Properties predicted by machine learning for real and hypothetical materials (not first-principles results).

We ran ML-HSE06 on a (110)-oriented surface of GdBi2O4Cl (space group P4/mmm) (from the bulk band edges) and found that its valence band maximum below the vacuum level is 6.32 eV. We ran ML-HSE06 on a (116)-oriented surface of Cs2KPaF8 (cesium potassium protactinium fluoride) (space group I-4m2) (from the bulk band edges) and found that its valence band maximum below the vacuum level is 9.27 eV. When a (110)-oriented surface of V2SbAu3S12 (space group P-1) (from the bulk band edges) is calculated with ML-r2SCAN+rVV10, the valence band maximum below the vacuum level is 5.73 eV. When a (100)-oriented surface of Ba-Mg-Sn compound BaMgSn (space group Pnma) (from the bulk band edges) is calculated with ML-HSE06, the valence band maximum below the vacuum level is 1.78 eV. We ran ML-HSE06 on a (10-3)-oriented surface of Sr2CaSnSe4 (strontium calcium tin selenide) (space group P2/m) (from the bulk band edges) and found that its valence band maximum below the vacuum level is 4.33 eV. We ran ML-HSE06 on a (001)-oriented surface of Ag2As2O7 (space group C2/c) (from the bulk band edges) and found that its valence band maximum below the vacuum level is 8.24 eV. When a (111)-oriented surface of Ca3P2 (calcium phosphide) (space group Ia-3) (from the bulk band edges) is calculated with ML-HSE06, the valence band maximum below the vacuum level is 3.78 eV. When a (12-1)-oriented surface of C5H5F5O2Zn (space group P-1) (from the bulk band edges) is calculated with ML-HSE06, the valence band maximum below the vacuum level is 7.97 eV.